Machine-learning estimates, not calculations

TiRe(100) covered by CuS2(100)
functional: surrogate r²SCAN+rVV10
work per unit area to separate the interface into two free surfaces: 4.08 J/m2

Pmn21 WTe2(001) on I4/mmm TiGa3(101)
functional: surrogate r²SCAN+rVV10
work per unit area to separate the interface into two free surfaces: 0.8 J/m2